Surrogate-model predictions

Crystal, Theory, Ideal work of separation (W_sep) [J/m²]
P4/nmm Ba2OTe(001) with a P-62m CaAgAs(10-10) overlayer, estimated r2SCAN+rVV10, 0.69
Cmcm SrSn(010) with a Cmcm CaTi2O4(010) overlayer, estimated r2SCAN+rVV10, 1.26
P-3m1 MgBe2N2(10-11) with an I41/a BaWO4(001) overlayer, estimated r2SCAN+rVV10, 0.66
R3m GeTe(11-20) with a P4/nmm LaOBr(001) overlayer, estimated r2SCAN+rVV10, 0.29